Surrogate-model predictions

estimated r2SCAN+rVV10 gives a Ti2GaN (0001)/K2Pt (110) stack (remark: this method failed a lab check: work of separation) a work of interfacial separation of 2 J/m2.

estimated r2SCAN+rVV10 gives a Ti3AlN (110)/TaNi2 (001) stack a work of interfacial separation of 4.7 J/m2.

estimated r2SCAN+rVV10 predicts that a TaN (10-10) [P-6m2]/Ca (100) stack has a work of interfacial separation of 2.1 J/m2.

estimated r2SCAN+rVV10 predicts that Fm-3m PtIn2(111) on P63/mmc YSF(0001) (remark: this method failed a lab check: work of separation) has a work of interfacial separation of 0.6 J/m2.

estimated r2SCAN+rVV10 predicts that Fm-3m Co2FeAl(110) on P63/mmc MgMoN2(10-12) (remark: this method failed a lab check: work of separation) has a work of interfacial separation of 2.8 J/m2.

estimated r2SCAN+rVV10 predicts that Fm-3m Au(100) on Pa-3 PtAs2(100) (remark: this method failed a lab check: work of separation) has a work of interfacial separation of 2.1 J/m2.

estimated r2SCAN+rVV10 gives an AuZn (100)/NaCl (110) stack (remark: this method failed a lab check: work of separation) a work of interfacial separation of 0.5 J/m2.

estimated r2SCAN+rVV10 gives a CaCN2 (01-12)/YAlO3 (100) stack a work of interfacial separation of 1.6 J/m2.

estimated r2SCAN+rVV10 gives a TiPtSn (110)/LiZnN (110) stack a work of interfacial separation of 2.2 J/m2.

estimated r2SCAN+rVV10 predicts that a Co2MnSi (111)/WC (10-10) stack has a work of interfacial separation of 4.7 J/m2.

estimated r2SCAN+rVV10 gives a TaRu (101)/Pd3S (111) stack a work of interfacial separation of 4 J/m2.

estimated r2SCAN+rVV10 gives Imma Ca3GeO(110) on P63/mmc Al5C3N(0001) a work of interfacial separation of 1.1 J/m2.

estimated r2SCAN+rVV10 predicts that a Hf5Ge3 (10-10)/InPO4 (001) stack (remark: this method failed a lab check: work of separation) has a work of interfacial separation of 3.1 J/m2.

estimated r2SCAN+rVV10 gives a PrMg2 (111)/ZnGa2O4 (111) stack (remark: this method failed a lab check: work of separation) a work of interfacial separation of 3.3 J/m2.

estimated r2SCAN+rVV10 predicts that a Ta2C (01-11)/ZnV2O6 (201) stack (remark: this method failed a lab check: work of separation) has a work of interfacial separation of 2.6 J/m2.

estimated r2SCAN+rVV10 gives a Zr5Te4 (100)/CeO2 (110) stack (remark: this method failed a lab check: work of separation) a work of interfacial separation of 1.1 J/m2.

estimated r2SCAN+rVV10 gives a SiC (111)B [F-43m]/AlN (0001)B stack a work of interfacial separation of 3.4 J/m2.

estimated r2SCAN+rVV10 predicts that a LaPb3 (111)/tetragonal MoO2 (001) stack has a work of interfacial separation of 1.4 J/m2.

estimated r2SCAN+rVV10 gives a MnPt (101)/NaCl (100) stack (remark: this method failed a lab check: work of separation) a work of interfacial separation of 0.4 J/m2.

estimated r2SCAN+rVV10 predicts that a TbTe (100)/Zr5Te6 (10-11) stack has a work of interfacial separation of 0.6 J/m2.

estimated r2SCAN+rVV10 predicts that a LaGaO3 (100)/rhombohedral LaAlO3 (11-20) stack has a work of interfacial separation of 3.5 J/m2.

estimated r2SCAN+rVV10 gives a TaTe2 (20-1)/LiPd (0001) stack a work of interfacial separation of 1.6 J/m2.

estimated r2SCAN+rVV10 gives Sb (0001) on a CaO (110) substrate (remark: this method failed a lab check: a work of adhesion's change between two substrates) a work of separation (WoS) of 0.6 J/m2.

estimated r2SCAN+rVV10 predicts that Ga (010) on a Ni2B (112) substrate (remark: this method has passed no lab check, and failed one on pairs that react) has a work of separation (WoS) of 3.2 J/m2.